Machine-learning estimates, not calculations

formula & symmetry & case & functional & remark & result \\
\hline
polar orthorhombic hafnium oxide & Pca21 & complex formed by Y at the Hf position and Mn at the Hf position & ML-predicted HSE06 & - & binding energy of the complex ((Mn_Hf-Y_Hf)′′′′ from Mn_Hf′′′ + Y_Hf′, energy released on pairing) -0.36 eV \\
rhombohedral yttrium oxyfluoride & R-3m & migration of the Fe_Y–V_Y pair, 2- charge state & ML-estimated r2SCAN & - & migration barrier 2.91 eV \\
zinc-blende InP & F-43m & Ta on In's site next to Zr on In's site & estimated HSE06 & shallow levels aren't counted & (2+/1+) level relative to the valence band maximum 0.86 eV \\
SiC & F-43m & Mo migration by the vacancy mechanism, 3C, on Si's site, paired with a vacancy of Si, charge -1 & ML-r2SCAN & - & migration barrier 4.05 eV \\
zincblende gallium arsenide & - & complex formed by the Cu interstitial and Zn at the Ga position & ML-predicted HSE06 & - & binding energy of the complex ((Zn_Ga-Cu_i)^× from Zn_Ga′ + Cu_i^•, energy released on pairing) 0.51 eV \\
HfZrO4 & Pc & Sb on Hf's site next to Si on Hf's site, an ordered alloy & surrogate HSE06 & - & binding energy of the complex ((Sb_Hf-Si_Hf)^•• from Sb_Hf^• + Si_Hf^•, energy released on pairing) 0.18 eV \\
Sc2O3 & Ia-3 & Br migration by the interstitial mechanism, bixbyite, charge +1 & estimated r2SCAN & - & migration barrier 1.57 eV \\
low quartz (silica) & - & complex formed by the Na interstitial and an O monovacancy & ML-predicted HSE06 & - & binding energy of the complex ((V_O-Na_i)^× from V_O^× + Na_i^×, energy released on pairing) 1.35 eV \\
cubic boron arsenide & F-43m & complex formed by the Fe interstitial and an As antisite on the B site & ML-estimated HSE06 & - & binding energy of the complex ((As_B-Fe_i)^× from As_B^× + Fe_i^×, energy released on pairing) 0.59 eV \\
zinc-blende GaP & F-43m & O on P's site next to interstitial Be & ML-estimated HSE06 & - & binding energy of the complex ((O_P-Be_i)^• from O_P^• + Be_i^×, energy released on pairing) 1.73 eV \\
2H-molybdenum disulfide & P63/mmc & complex formed by a Mo monovacancy and Br at the S position & ML-HSE06 & - & binding energy of the complex ((Br_S-V_Mo)′ from Br_S^• + V_Mo′′, energy released on pairing) 1.61 eV \\
argutite (germanium dioxide) & - & complex formed by Be at the Ge position and As at the Ge position & ML-predicted HSE06 & - & binding energy of the complex ((As_Ge-Be_Ge)′ from As_Ge^• + Be_Ge′′, energy released on pairing) 1.02 eV \\
wurtzite aluminum nitride & - & complex formed by a N monovacancy and Nb at the Al position & ML-estimated HSE06 & shallow levels aren't counted & (0/1−) level's depth below the conduction band minimum 1.39 eV \\
HfSiO4 & I41/amd & interstitial H next to interstitial Na & ML-predicted HSE06 & - & binding energy of the complex ((H_i-Na_i)′′ from H_i′ + Na_i′, energy released on pairing) 0.24 eV \\
wurtzite GaN & P63mc & Al on Ga's site next to Ti on Ga's site & ML-predicted HSE06 & shallow levels aren't counted & (1+/0) level relative to the valence band maximum 2.85 eV \\
tetragonal tin monoxide & P4/nmm & Nb diffusing interstitially, 5+ charge state & ML-HSE06 & - & migration barrier 1.39 eV \\
sphalerite-type cadmium telluride & - & complex formed by C at the Cd position and C at the Cd position & estimated HSE06 & - & binding energy of the complex ((C_Cd-C_Cd)^× from C_Cd^× + C_Cd^×, energy released on pairing) 0.91 eV \\
ordered zincblende Si0.5Ge0.5 & F-43m & Ta diffusing interstitially, 3+ charge state & ML-predicted HSE06 & - & migration barrier 1.9 eV \\
beta-silicon nitride & - & complex formed by a N monovacancy and Be at the Si position & estimated HSE06 & - & binding energy of the complex (neutral pair from neutral constituents, energy released on pairing) 4.9 eV \\
c-silicon & - & complex formed by substitutional Pd and substitutional P & estimated HSE06 & shallow levels aren't counted & (1+/0) level relative to the valence band maximum 0.55 eV \\
cassiterite (tin dioxide) & - & complex formed by Sr at the Sn position and Ni at the Sn position & ML-estimated HSE06 & - & binding energy of the complex (neutral pair from neutral constituents, energy released on pairing) 1.22 eV \\
2H-WS2 & P63/mmc & In on W's site next to In on W's site & estimated HSE06 & - & binding energy of the complex (E_F = E_v + E_g/2, energy released on pairing) -0.97 eV \\
orthorhombic disilicon dinitride oxide & Cmc21 & As diffusing interstitially, 3+ charge state & ML-r2SCAN & - & migration barrier 0.95 eV \\
alpha-alumina & R-3c & complex formed by Sb at the Al position and Li at the Al position & ML-predicted HSE06 & shallow levels aren't counted & (1+/0) level relative to the valence band maximum 0.72 eV \\
zincblende gallium antimonide & - & complex formed by Cu at the Ga position and Be at the Ga position & ML-predicted HSE06 & - & binding energy of the complex ((Be_Ga-Cu_Ga)′ from Be_Ga′ + Cu_Ga^×, energy released on pairing) -0.05 eV \\
orthorhombic yttrium fluoride & Pnma & S diffusing interstitially, 2- charge state & ML-estimated HSE06 & - & migration barrier 1.11 eV \\
zircon-type ZrSiO4 & - & complex formed by Ga at the Zr position and Be at the Zr position & ML-HSE06 & - & binding energy of the complex ((Be_Zr-Ga_Zr)′′′ from Be_Zr′′ + Ga_Zr′, energy released on pairing) -0.37 eV \\
boron nitride & F-43m & complex formed by Ta at the B position and Sc at the B position & surrogate HSE06 & shallow levels aren't counted & (2+/1+) level relative to the valence band maximum 3.15 eV \\
wurtzite zinc oxide & P63mc & migration of the Fe_Zn–V_Zn pair, 1- charge state & surrogate HSE06 & - & migration barrier 1.15 eV \\
monoclinic zirconia & P21/c & complex formed by a Zr monovacancy and Na at the Zr position & surrogate HSE06 & shallow levels aren't counted & (5−/7−) level's depth below the conduction band minimum 2.42 eV \\
rutile titanium dioxide & - & complex formed by W at the Ti position and Nb at the Ti position & estimated HSE06 & - & binding energy of the complex ((Nb_Ti-W_Ti)′ from Nb_Ti^× + W_Ti′, energy released on pairing) 0.08 eV \\
bixbyite In2O3 & Ia-3 & Li on In's site next to a vacancy of O & ML-HSE06 & - & binding energy of the complex ((Li_In-V_O)^× from Li_In′′ + V_O^••, energy released on pairing) 2.26 eV \\